According to ML-r2SCAN+rVV10 with HSE06 band edges, substitutional fluorine on the sulfur site in Mo3W3Se4S4O4 (P3m1, #156) (remark: further charges may be stable) has a (1+/0) thermodynamic transition level above the valence band edge of 0.7 eV.